Approximate values from a learned model for possibly hypothetical materials.

crystal & space group & functional & result \\
\hline
Nb16MoSi15O48 & P-6 & ML-r²SCAN & cohesive energy 6.60 eV/atom \\
W$_{2}$TiC$_{3}$ & P$\bar{3}$m1 & ML-r²SCAN & highest phonon frequency 787 cm-1 \\